cubic scandium monotelluride (ScTe) [Fm-3m], interchange of one Te atom and one Sc atom, charge: 0; ML-r2SCAN+rVV10; defect formation energy E_form of a closely spaced antisite pair: 5.7 eV
Sr2AsO4Br [Pbcm], (110) surface, from the bulk band edges; ML-DFT-r2SCAN; valence band maximum below the vacuum level: 7.1 eV